Estimates, from a fitted model

# ML-estimated thermal conductivity [W/(m K)]; ML-estimated formation enthalpy [eV/atom]
RbSi<sub>3</sub>As<sub>3</sub> | 3.27, -0.35
Cu<sub>3</sub>NbS<sub>3.15</sub>Se<sub>0.85</sub> (P-43m) | 3.11, -0.69
cadmium nickel sulfide Cd<sub>0.68</sub>Ni<sub>0.32</sub>S | 1.72, -0.62
AlPtCu2 | 64, -0.49
RuBi3 | 3.38, 0.01
Fe0.55B0.45N (P63mc) | 34.0, -0.45
scandium cobalt antimonide ScCoSb | 4.63, -0.75
nickel iron antimonide NiFeSb | 20.1, -0.17
Sc0.33Er1.67Si2O7 | 3.71, -3.6
ZrCo<sub>3</sub>Sn<sub>3</sub>SbF<sub>19</sub> | 0.98, -2.6
lithium gold aluminum fluoride LiAu<sub>0.98</sub>Al<sub>0.02</sub>F<sub>4</sub> | 1.58, -1.9
CdFe<sub>3</sub>I<sub>2</sub>Cl<sub>9</sub> | 0.95, -1.0
CeOSbSe<sub>1.6</sub>S<sub>0.4</sub> | 0.67, -1.8
PdSe<sub>0.6</sub>Br<sub>1.4</sub> | 2.42, -0.42
calcium manganese sulfide CaMnS<sub>3</sub> | 1.77, -1.4
Na<sub>5</sub>HfScAs<sub>2</sub>O<sub>11</sub> | 1.69, -2.5